Machine-learning estimates, not calculations

ML-predicted r2SCAN+rVV10 run on TiGe2(010) with an Al(111) overlayer finished: work of separation = 2.1 J/m²
ML-predicted r2SCAN+rVV10 run on SiSe2(010) with a FeNi3(111) overlayer (remark: this method failed a lab check: work of separation) finished: work of separation = 1.9 J/m²
ML-predicted r2SCAN+rVV10 run on cubic CuI(110) with a ZnCN2(110) overlayer finished: work of separation = 0.4 J/m²
ML-predicted r2SCAN+rVV10 run on Fm-3m VN(100) on R-3m NaN3(01-12) (remark: this method failed a lab check: work of separation) finished: work of separation = 0.6 J/m²
ML-predicted r2SCAN+rVV10 run on Ni2In3(10-10) with a Mg(10-10) overlayer finished: work of separation = 2.1 J/m²
ML-predicted r2SCAN+rVV10 run on Nb5Se4(110) with a β-Co(100) overlayer finished: work of separation = 2.2 J/m²
ML-predicted r2SCAN+rVV10 run on ScAl3N4(010) [wurtzite (11-20)] with a TiAl3(112) overlayer (remark: this method failed a lab check: work of separation) finished: work of separation = 2.1 J/m²
ML-predicted r2SCAN+rVV10 run on TiW(110) [bcc (110)] with an YMg(110) overlayer finished: work of separation = 2.7 J/m²
ML-predicted r2SCAN+rVV10 run on R-3m Bi2Se3(0001) on P42/mnm NiF2(110) finished: work of separation = 0.2 J/m²
ML-predicted r2SCAN+rVV10 run on Nb2Se9(001) with a Cu3Au(100) overlayer (remark: this method failed a lab check: work of separation) finished: work of separation = 1.6 J/m²
ML-predicted r2SCAN+rVV10 run on As(0001) with an In(110) overlayer finished: work of separation = 0.5 J/m²
ML-predicted r2SCAN+rVV10 run on P63/mmc Co(0001) on Pm-3m ErMg(100) finished: work of separation = 3.3 J/m²
ML-predicted r2SCAN+rVV10 run on Ca3BiN(110) with an AgTcO4(112) overlayer finished: work of separation = 1.2 J/m²
ML-predicted r2SCAN+rVV10 run on La(001) in contact with rock salt-structured TiC(110) (remark: this method has passed no lab check, and failed one on pairs that react) finished: work of separation = 3.3 J/m²
ML-predicted r2SCAN+rVV10 run on Pnma NiSi(001) on Pm-3m PrMg(100) finished: work of separation = 3 J/m²
ML-predicted r2SCAN+rVV10 run on Ba2ZrO4(001) with an InAs(110) overlayer finished: work of separation = 0.6 J/m²
ML-predicted r2SCAN+rVV10 run on Ga4GeO8(20-1) with a Cu(111) overlayer (remark: this method failed a lab check: work of separation) finished: work of separation = 0.7 J/m²
ML-predicted r2SCAN+rVV10 run on Cmcm NiB(111) on Pa-3 PtP2(110) (remark: this method failed a lab check: work of separation) finished: work of separation = 2.1 J/m²
ML-predicted r2SCAN+rVV10 run on Fm-3m ZrC(100) on Ccce AuSn4(010) finished: work of separation = 1.7 J/m²
ML-predicted r2SCAN+rVV10 run on WSi2(001) with a LaZn(111) overlayer finished: work of separation = 3 J/m²
ML-predicted r2SCAN+rVV10 run on tetragonal MoO2(101) with a Pt(100) overlayer finished: work of separation = 2.6 J/m²
ML-predicted r2SCAN+rVV10 run on CaAgP(10-10) with a cubic GeTe(100) overlayer finished: work of separation = 1.3 J/m²
ML-predicted r2SCAN+rVV10 run on Fe(100) with a TbZn(110) overlayer finished: work of separation = 3.3 J/m²
ML-predicted r2SCAN+rVV10 run on ScAlN2(010) [wurtzite (10-10)] with a Ta2O5(100) overlayer finished: work of separation = 2 J/m²
ML-predicted r2SCAN+rVV10 run on hexagonal Si3N4(10-10) with a Rh(100) overlayer (remark: this method failed a lab check: work of separation) finished: work of separation = 3.1 J/m²
ML-predicted r2SCAN+rVV10 run on t-ZrO2(001) with a BaNiF6(10-10) overlayer finished: work of separation = 0.4 J/m²
ML-predicted r2SCAN+rVV10 run on TaO2(101) with a MoP2(010) overlayer finished: work of separation = 2.1 J/m²
ML-predicted r2SCAN+rVV10 run on BaZrO3(110) with an YB6(110) overlayer (remark: this method failed a lab check: work of separation) finished: work of separation = 2 J/m²
ML-predicted r2SCAN+rVV10 run on Ag2BaSnS4(010) with a FePt(001) overlayer (remark: this method failed a lab check: work of separation) finished: work of separation = 2.4 J/m²
ML-predicted r2SCAN+rVV10 run on Fm-3m VN(100) on P21/c ZrO2(11-1) (remark: this method failed a lab check: work of separation) finished: work of separation = 1.6 J/m²
ML-predicted r2SCAN+rVV10 run on La2BiO2(101) with a Co2MnGa(110) overlayer finished: work of separation = 1.8 J/m²
ML-predicted r2SCAN+rVV10 run on Sr2B2O5(001) with a body-centered cubic W(110) overlayer (remark: this method failed a lab check: work of separation) finished: work of separation = 1.2 J/m²